Estimates, from a fitted model

LaAl0.42Ni4.58 (ML-estimated shear modulus: 60 GPa)

GeMo₂C (ML-estimated shear modulus: 80 GPa)

Tl2W2O9 (ML-estimated shear modulus: 37 GPa)